ML estimates for possibly hypothetical materials (not first-principles results).

formula & space group & case & method & remark & result \\
\hline
V4As8Se13S13 & Pcca & - & ML-HSE06 & - & electronic contribution to the dielectric constant 7.2 \\
strontium stannate (SrSnO3) & Pnma, no. 62 & S_Sn & ML-HSE06 & further charges may be stable & (0/1+) level relative to the valence band maximum 1.6 eV \\
In0.5Al0.5As0.8125P0.1875/In0.25Ga0.75As on GaAs(001) & - & - & ML-HSE06 + SOC & this method failed a lab check & E_c(In0.25Ga0.75As) - E_c(In0.5Al0.5As0.8125P0.1875) -0.4 eV \\
film of tetragonal CsAuCl3(001) on cubic CaF2(111) & - & - & ML-r2SCAN+rVV10 & this method failed a lab check & work of separation W_sep 0.2 J/m^2 \\